Estimates, from a fitted model

Columns: ML-estimated bulk modulus [GPa]; ML-estimated formation enthalpy [eV/atom]; ML-estimated Debye temperature Θ_D [K]; ML-estimated mean atomic volume [Å³/atom]; ML-estimated polycrystalline shear modulus [GPa]
Pb<sub>2</sub>H<sub>8</sub>C<sub>5</sub>O<sub>4</sub> | 19.4 -0.42 218 11.45 9.8
Cs2FeSe2 | 18.3 -1.09 134 35.7 8.0
Ge<sub>8</sub>Cr<sub>11</sub> | 113 -0.11 440 13.69 72
Nb5B6 | 271 -0.84 771 10.82 210
Nd4V5Si4C22 | 156 -0.23 555 11.38 95
Ba<sub>2</sub>TaBO<sub>6</sub> | 104 -3.21 346 14.49 52
NaCu<sub>6</sub>Cl<sub>6</sub> | 36.2 -0.84 195 19.86 10.2
Cu<sub>1.8</sub>Ag<sub>0.2</sub>GeS<sub>3</sub> | 77 -0.37 308 18.90 28.5
Ti10Fe12O21 | 165 -2.22 481 10.75 62
AgMnSb | 53 -0.08 195 21.4 20.6
As<sub>3</sub>Mo | 131 -0.24 397 17.62 81
Zn<sub>0.36</sub>Ni<sub>2.64</sub>O<sub>4</sub> | 188 -1.16 469 9.59 59
TlH | 19.0 0.23 107 19.06 7.6
CrGe<sub>2</sub> | 118 -0.04 467 14.39 85
SiMo<sub>5</sub>C<sub>2</sub> | 285 -0.23 503 12.48 130
Ti0.76V0.24Se | 94 -1.15 358 17.32 60
Nb<sub>0.3</sub>CoGe<sub>0.7</sub>Mo | 222 -0.27 394 13.66 94
Tl<sub>2</sub>Sr<sub>3</sub>S<sub>4</sub> [C2/c, No. 15] | 38.1 -1.68 208 28.2 21.5
MgHg<sub>2</sub>Ge<sub>0.95</sub>C<sub>0.05</sub>O<sub>4</sub> | 78 -1.59 248 14.76 28.4
In<sub>0.54</sub>Ga<sub>0.46</sub>N | 157 -0.36 475 13.42 79
Zn3S4 | 66 -0.79 323 19.29 30.1
AgH | 55 0.19 233 11.25 19.0
Mn<sub>0.12</sub>Co<sub>0.88</sub>O | 174 -1.39 495 9.87 65
InCO3 | 96 -1.63 398 11.81 37.4
CeSnO4 | 186 -2.86 448 12.92 75
LaCaO<sub>3</sub> | 106 -3.31 404 15.31 52
TaNbMo | 226 -0.12 307 17.21 68
NbBS<sub>4</sub> [I4<sub>1</sub>/amd, No. 141] | 77 -0.82 393 17.83 42.7
Rb<sub>2</sub>Mg(CO<sub>3</sub>)<sub>2</sub> | 49.8 -2.14 356 13.38 26.2
TmZrTeSe3 | 39.1 -1.53 196 27.1 22.5
RbSmAs | 31.1 -0.93 170 33.1 15.3
O<sub>0.64</sub>Se<sub>0.36</sub> | 29.6 -0.81 228 15.03 13.6